Properties predicted by machine learning for materials that may not exist (not simulated directly).

compound, functional, electron Schottky barrier [eV]
film of Nb(110) on CaCO3(10−14) (calcite type), ML-r2SCAN+rVV10 with HSE06 band edges, 2.67
film of Cu(001) on MgF2(100) (rutile type), ML-r2SCAN+rVV10 with HSE06 band edges, 2.56
film of Ag(111) on LiYF4(101) (scheelite type), ML-r2SCAN+rVV10 with HSE06 band edges, 4.19
Mo(110) on SiC(110) (zinc blende structure), ML-r2SCAN+rVV10 with HSE06 band edges, 0.55
Cu(001) on KMgF3(110) (cubic perovskite structure), ML-r2SCAN+rVV10 with HSE06 band edges, 3.31
film of Pd(111) on CaO(001) (rock salt type), ML-r2SCAN+rVV10 with HSE06 band edges, 3.23
film of Zr(0001) on CuAlO2(01−12) (delafossite type), ML-r2SCAN+rVV10 with HSE06 band edges, 1.56
film of Na(110) on In2O3(110) (bixbyite structure), ML-r2SCAN+rVV10 with HSE06 band edges, -0.54
film of Rh(111) on CaTiO3(100) (orthorhombic perovskite type), ML-r2SCAN+rVV10 with HSE06 band edges, 0.44
film of TiAl(101) on Ga2O3(100) (β-gallia structure), ML-r2SCAN+rVV10 with HSE06 band edges, 0.09
film of Co(0001) on LaGaO3(100) (orthorhombic perovskite type), ML-r2SCAN+rVV10 with HSE06 band edges, 1.98
film of Ni(111) on LaScO3(001) (orthorhombic perovskite type), ML-r2SCAN+rVV10 with HSE06 band edges, 2.46
film of Cu3Au(111) on Sr-terminated SrHfO3(101) (orthorhombic perovskite type), ML-r2SCAN+rVV10 with HSE06 band edges, 2.76
film of Os(0001) on La2SiO5(−101) (X1 oxyorthosilicate type), ML-r2SCAN+rVV10 with HSE06 band edges, 3.10
film of Ti(0001) on CdF2(111) (fluorite type), ML-r2SCAN+rVV10 with HSE06 band edges, 0.24
film of Ir(111) on KMgF3(110) (cubic perovskite type), ML-r2SCAN+rVV10 with HSE06 band edges, 4.09
Pt3Sn(111) on Sn-ended CaSnO3(010) (orthorhombic perovskite structure), ML-r2SCAN+rVV10 with HSE06 band edges, 1.89
film of Co(0001) on BeAl2O4(100) (olivine type), ML-r2SCAN+rVV10 with HSE06 band edges, 5.12
film of AgMg(110) on LiF(110) (rock salt type), ML-r2SCAN+rVV10 with HSE06 band edges, 4.77
Ir(001) on NaCl(001) (rock salt structure), ML-r2SCAN+rVV10 with HSE06 band edges, 3.17
film of Ga(010) on Al2SiO5(101) (andalusite type), ML-r2SCAN+rVV10 with HSE06 band edges, 2.80
film of CuPd(110) on BaO-terminated BaZrO3(001) (cubic perovskite type), ML-r2SCAN+rVV10 with HSE06 band edges, 2.25
film of Na(110) on AlN(10−10) (wurtzite type), ML-r2SCAN+rVV10 with HSE06 band edges, 2.50
film of Na(110) on NaTaO3(001) (orthorhombic perovskite type), ML-r2SCAN+rVV10 with HSE06 band edges, -0.21
film of W(110) on TiO2-terminated SrTiO3(001) (cubic perovskite type), ML-r2SCAN+rVV10 with HSE06 band edges, 0.16
film of CoAl(110) on Sr-terminated SrHfO3(101) (orthorhombic perovskite type), ML-r2SCAN+rVV10 with HSE06 band edges, 2.28
V(110) on BaF2(110) (fluorite structure), ML-r2SCAN+rVV10 with HSE06 band edges, 2.16
film of Ag(111) on BaF2(111) (fluorite type), ML-r2SCAN+rVV10 with HSE06 band edges, 3.62
film of Hf(0001) on NaTaO3(120) (orthorhombic perovskite type), ML-r2SCAN+rVV10 with HSE06 band edges, -0.09
AgMg(110) on PbF2(110) (fluorite structure), ML-r2SCAN+rVV10 with HSE06 band edges, 1.65
Au(111) on Li2SiO3(100) (lithium metasilicate structure), ML-r2SCAN+rVV10 with HSE06 band edges, 4.54
film of Ti(0001) on Al-terminated LiAlO2(101) (γ-LiAlO2 type), ML-r2SCAN+rVV10 with HSE06 band edges, 2.33